A fitted model's guesses for possibly hypothetical materials (not first-principles results)

ML-r2SCAN, without spin-orbit coupling, over all directions predicts that KSc$_3$O$_5$ (No. 187) has an effective mass of electrons of 1.30 m_e.

ML-r2SCAN+U gives CoIn$_2$O$_4$ (No. 74) an effective mass of electrons of 0.236 m_e.